Machine-learning estimates, not calculations

Q: What does ML-estimated r2SCAN+rVV10 give for cerium (001) in contact with dimolybdenum carbide (110) (remark: this method has passed no lab check, and failed one on pairs that react)?
A: The work of separation is 3.95 J/m².